Learned estimates of DFT results for materials that may not exist.

According to ML-PBE0, P on N's site in BN in F-43m (remark: further charges may be stable) has a (0/+) charge transition level above the VBM of 0.72 eV.